Machine-learning estimates, not calculations

We ran ML-estimated r2SCAN+rVV10 on HfB12(110) (Fm-3m) grown on Mo3Te4(10-11) (R-3) and found that its interface separation energy is 1.5 J/m^2.